According to ML-r2SCAN+rVV10, melt-quenched amorphous Bi0.55Sn0.28La0.17O0.91N0.49 (remark: a learned potential made the glass) has an elastic modulus of 62 GPa.

At the ML-r2SCAN+rVV10 level, melt-quenched amorphous Sb54Te38P8 (remark: a learned potential made the glass) shows an elastic modulus of 25.1 GPa.

At the ML-r2SCAN+rVV10 level, melt-quenched amorphous MgO-ZnO-SnO2 (molar ratio 75:15:10) (remark: a learned potential made the glass) shows an elastic modulus of 125 GPa.

At the ML-r²SCAN level, amorphous Co60Y14Hf26 (remark: a learned potential made the glass; the modulus is about 15% above a fully relaxed glass's) shows an elastic modulus of 94 GPa.

According to ML-r2SCAN+rVV10, melt-quenched amorphous SiO2-BaO-HfO2 (molar ratio 61:32:7) (remark: a learned potential made the glass) has an elastic modulus of 58 GPa.

At the ML-r²SCAN level, a-Pb44Zr30P26 (remark: a learned potential made the glass; the modulus is about 15% above a fully relaxed glass's) shows an elastic modulus of 48.0 GPa.

According to ML-r2SCAN+rVV10, melt-quenched amorphous Ge58Se31Si11 (remark: a learned potential made the glass) has an elastic modulus of 54 GPa.

At the ML-r²SCAN level, a-Mo75Ti17Y8 (remark: a learned potential made the glass; the modulus is about 15% above a fully relaxed glass's) shows an elastic modulus of 117 GPa.

At the ML-r2SCAN+rVV10 level, amorphous La38Hf35Y27 oxide (remark: a learned potential made the glass) shows an elastic modulus of 105 GPa.

At the ML-r2SCAN+rVV10 level, melt-quenched amorphous In2O3-ZnO-Al2O3-Ga2O3 (molar ratio 56.3:31.9:7.6:4.2) (remark: a learned potential made the glass) shows an elastic modulus of 108 GPa.

According to ML-r2SCAN+rVV10, melt-quenched amorphous GeO2-doped HfO2 (10 mol% GeO2) (remark: a learned potential made the glass) has an elastic modulus of 143 GPa.

At the ML-r²SCAN level, melt-quenched amorphous Si75P11Ta8B6 (remark: a learned potential made the glass; the modulus is about 15% above a fully relaxed glass's) shows an elastic modulus of 103 GPa.

At the ML-r2SCAN+rVV10 level, melt-quenched amorphous Al2O3-P2O5-SiO2-MgO (molar ratio 30.1:20.3:25.6:24.1) (remark: a learned potential made the glass) shows an elastic modulus of 85 GPa.

According to ML-r²SCAN, a-Fe70Zn19Ni11 (remark: a learned potential made the glass; the modulus is about 15% above a fully relaxed glass's) has an elastic modulus of 128 GPa.

According to ML-r2SCAN+rVV10, melt-quenched amorphous SnO2-Ga2O3-Ta2O5 (molar ratio 83.7:11.6:4.7) (remark: a learned potential made the glass) has an elastic modulus of 128 GPa.

At the ML-r2SCAN+rVV10 level, melt-quenched amorphous HfO2-SiO2-Ta2O5 (molar ratio 56.5:34.8:8.7) (remark: a learned potential made the glass) shows an elastic modulus of 101 GPa.